Re (0001)/Pt-terminated PtCoO2 (0001) was studied in ML-r²SCAN+rVV10 (remark: this method failed a lab check), where its work of separation equals 6.25 J/m².
Sn (100)/VSi2 (0001) was studied in ML-r²SCAN+rVV10 (remark: this method failed a lab check), where its work of separation equals 1.72 J/m².
K (110)/Pd2Si (11−21) was studied in ML-r²SCAN+rVV10 (remark: this method failed a lab check), where its work of separation equals 1.28 J/m².
Within ML-r²SCAN+rVV10, Tl (0001)/RuO2 (100) (remark: this method failed a lab check) is found to have a work of separation of 1.27 J/m².
W(110) on ZrSi2(111) (C49 structure) was studied in ML-r²SCAN+rVV10 (remark: this method failed a lab check), where its work of separation equals 4.06 J/m².
Pb (001)/CaTiO3 (001) was studied in ML-r²SCAN+rVV10 (remark: this method failed a lab check), where its work of separation equals 0.45 J/m².
Within ML-r²SCAN+rVV10, K (110)/CdF2 (111) (remark: this method failed a lab check) is found to have a work of separation of 0.95 J/m².
Within ML-r²SCAN+rVV10, Ir (001)/Si-terminated CoSi (111) (remark: this method failed a lab check) is found to have a work of separation of 4.74 J/m².
Within ML-r²SCAN+rVV10, Ni (111)/TaB (101) (remark: this method failed a lab check) is found to have a work of separation of 4.55 J/m².
Within ML-r²SCAN+rVV10, Ga (010)/YF3 (010) (remark: this method failed a lab check) is found to have a work of separation of 0.24 J/m².
Pd (111)/Ta2C (01−11) was studied in ML-r²SCAN+rVV10 (remark: this method failed a lab check), where its work of separation equals 4.45 J/m².
Within ML-r²SCAN+rVV10, Pd(001) on LaInO3(001) (orthorhombic perovskite structure) (remark: this method failed a lab check) is found to have a work of separation of 1.73 J/m².
Within ML-r²SCAN+rVV10, Ti (0001)/Mg-terminated KMgF3 (001) (remark: this method failed a lab check) is found to have a work of separation of 0.88 J/m².
Within ML-r²SCAN+rVV10, Fe(110) on NiSi2(111) (fluorite structure) (remark: this method failed a lab check) is found to have a work of separation of 3.59 J/m².
Within ML-r²SCAN+rVV10, Pd (001)/Li2O (111) (remark: this method failed a lab check) is found to have a work of separation of 0.96 J/m².
Within ML-r²SCAN+rVV10, Ta(110) on TeO2(101) (paratellurite structure) (remark: this method failed a lab check) is found to have a work of separation of 4.77 J/m².
Within ML-r²SCAN+rVV10, Pt3Sn (111)/YB6 (111) (remark: this method failed a lab check) is found to have a work of separation of 2.40 J/m².
Within ML-r²SCAN+rVV10, Na (110)/PtCoO2 (01−12) (remark: this method failed a lab check) is found to have a work of separation of 1.85 J/m².
Rh (111)/OsO2 (110) was studied in ML-r²SCAN+rVV10 (remark: this method failed a lab check), where its work of separation equals 2.38 J/m².
Within ML-r²SCAN+rVV10, La (111)/TiSi (001) (remark: this method failed a lab check) is found to have a work of separation of 2.47 J/m².
Within ML-r²SCAN+rVV10, Rh (111)/Nb-terminated NbB2 (0001) (remark: this method failed a lab check) is found to have a work of separation of 6.16 J/m².
Au (001)/PdSi (111) was studied in ML-r²SCAN+rVV10 (remark: this method failed a lab check), where its work of separation equals 2.53 J/m².
Ga(010) on SnO2(110) (rutile structure) was studied in ML-r²SCAN+rVV10 (remark: this method failed a lab check), where its work of separation equals 1.62 J/m².
Within ML-r²SCAN+rVV10, Mg (0001)/PtCoO2 (01−12) (remark: this method failed a lab check) is found to have a work of separation of 2.85 J/m².